A fitted model's guesses for known or invented materials

* glassy Hf0.57Zr0.43O1.128N0.581: ML-r2SCAN+rVV10 (remark: a learned potential made the glass) density 8.06 g cm⁻³
* YCo2Si3 [No. 164], Si vacancy hopping, path: the easiest: ML-r2SCAN on a learned potential's paths migration barrier E_m 1.16 eV
* Rb4Au2O [No. 139]: ML-r2SCAN and r2SCAN+rVV10 total (electronic + ionic) dielectric constant 10.6
* CH3Cl3Sn [No. 62]: ML-r2SCAN+rVV10 predicted band gap 4.17 eV